Machine-learning estimates, not calculations

formula & method & remark & work of separation [J/m²] \\
\hline
I4$_{1}$/amd Mg$_{2}$NF(101) with a P6/mmm YbSi$_{2}$(10$\bar{1}$1) overlayer & ML-estimated r2SCAN+rVV10 & this method failed a lab check: work of separation & 1.2 \\
Pm$\bar{3}$n Mo$_{3}$Ge(100) with a P$\bar{6}$m2 ZrTe(10$\bar{1}$0) overlayer & ML-estimated r2SCAN+rVV10 & - & 1.7 \\
Fd-3m PrMg2(110) on Fd-3m HfW2(110) & ML-estimated r2SCAN+rVV10 & - & 3.4 \\
Pm$\bar{3}$m LaMg(110) with a Fm$\bar{3}$m Pb(110) overlayer & ML-estimated r2SCAN+rVV10 & - & 1.7 \\
I4$_{1}$md NbAs(001) with a Pnma Ir$_{2}$Si(001) overlayer & ML-estimated r2SCAN+rVV10 & - & 4.5 \\
Pm$\bar{3}$m ScAl$_{3}$(100) with an I4/mmm Pt$_{2}$Si(101) overlayer & ML-estimated r2SCAN+rVV10 & - & 3.4 \\
Ir(111) on a B-terminated W$_{2}$B(001) substrate & ML-estimated r2SCAN+rVV10 & this method has passed no lab check, and failed one on pairs that react & 4.7 \\
Pm$\bar{3}$m KMgH$_{3}$(110) with a Fm$\bar{3}$m Be$_{2}$C(111) overlayer & ML-estimated r2SCAN+rVV10 & - & 0.6 \\
Fm$\bar{3}$m Na$_{2}$S(111) with a P6/mmm TiB$_{2}$(10$\bar{1}$1) overlayer & ML-estimated r2SCAN+rVV10 & this method failed a lab check: work of separation & 0.7 \\
Pbcn AlTaO$_{4}$(010) with a Pcca BiGaO$_{3}$(100) overlayer & ML-estimated r2SCAN+rVV10 & - & 1.4 \\
Fd$\bar{3}$m ZrMo$_{2}$(111) with a Pm$\bar{3}$m Cu$_{3}$Au(111) overlayer & ML-estimated r2SCAN+rVV10 & - & 3.9 \\
R$\bar{3}$m Al$_{4}$C$_{3}$(0001) with a R$\bar{3}$m Ba$_{3}$P$_{2}$O$_{8}$(0001) overlayer & ML-estimated r2SCAN+rVV10 & - & 0.5 \\
Fm$\bar{3}$m Na$_{2}$Se(111) with a Fm$\bar{3}$m Co$_{2}$MnSn(100) overlayer & ML-estimated r2SCAN+rVV10 & this method failed a lab check: work of separation & 0.9 \\
Pnma BaCO$_{3}$(100) with a P6$_{3}$/mmc Re(10$\bar{1}$0) overlayer & ML-estimated r2SCAN+rVV10 & this method failed a lab check: work of separation & 1.1 \\
P-3m1 HfTe2(0001) on Im-3m Nb(100) & ML-estimated r2SCAN+rVV10 & - & 1.8 \\
Ni(111) on a Ga-terminated Ti$_{2}$GaC(0001) substrate & ML-estimated r2SCAN+rVV10 & this method has passed no lab check, and failed one on pairs that react & 4.3 \\